Estimated by a model fitted to DFT

ScPd₃(100) [Pm3̄m] grown on HfSe₃(001) [P2₁/m] was studied in estimated r2SCAN+rVV10 (remark: this method failed a lab check: work of separation), where its work of separation equals 1.9 J/m^2.

Within estimated r2SCAN+rVV10, I4/mmm In(110) on I4/mmm Ba2PbO4(112) (remark: this method failed a lab check: work of separation) is found to have a work of separation of 1.5 J/m^2.

Fm-3m TbTe(100) on P42/mnm IrO2(101) was studied in estimated r2SCAN+rVV10, where its work of separation equals 2.6 J/m^2.

MoGe₂(101) [Pnma] grown on Ar(110) [Fm3̄m] was studied in estimated r2SCAN+rVV10 (remark: this method failed a lab check: work of separation), where its work of separation equals 0.2 J/m^2.

Cu₂O(110) [Pn3̄m] grown on C(110) [Fd3̄m] was studied in estimated r2SCAN+rVV10, where its work of separation equals 2.7 J/m^2.

PrMg(100) [Pm3̄m] grown on AlP(100) [F4̄3m] was studied in estimated r2SCAN+rVV10 (remark: this method failed a lab check: work of separation), where its work of separation equals 2.9 J/m^2.

Within estimated r2SCAN+rVV10, Ru₅Si₃(110) [Pbam] grown on NaLuS₂(101̄4) [R3̄m] (remark: this method failed a lab check: work of separation) is found to have a work of separation of 1.8 J/m^2.

Ni(100) [Fm3̄m] grown on W₅Si₃(100) [I4/mcm] was studied in estimated r2SCAN+rVV10, where its work of separation equals 3.3 J/m^2.

Within estimated r2SCAN+rVV10, Fe₃Al(100) [Fm3̄m] grown on GaN(100) [F4̄3m] (remark: this method failed a lab check: work of separation) is found to have a work of separation of 4.5 J/m^2.

Ta₂Ni(110) [I4/mcm] grown on TaO₂(101) [P4₂/mnm] was studied in estimated r2SCAN+rVV10, where its work of separation equals 3.7 J/m^2.

V₆Si₅(010) [Ibam] grown on IrO₂(110) [P4₂/mnm] was studied in estimated r2SCAN+rVV10, where its work of separation equals 4 J/m^2.

Within estimated r2SCAN+rVV10, Fd-3m C(100) on R-3m KLaO2(10-14) is found to have a work of separation of 2.2 J/m^2.

Within estimated r2SCAN+rVV10, ZrTe₃(001) [P2₁/m] grown on Nb₃B₄(101) [Immm] is found to have a work of separation of 1.8 J/m^2.

YB₂(112̄0) [P6/mmm] grown on CrB(010) [Cmcm] was studied in estimated r2SCAN+rVV10, where its work of separation equals 4 J/m^2.

Within estimated r2SCAN+rVV10, Pm-3m SrHg(100) on Fm-3m Co2MnSi(111) is found to have a work of separation of 2.6 J/m^2.

Fm-3m Co2MnAl(111) on Fm-3m Pd(111) was studied in estimated r2SCAN+rVV10, where its work of separation equals 4.7 J/m^2.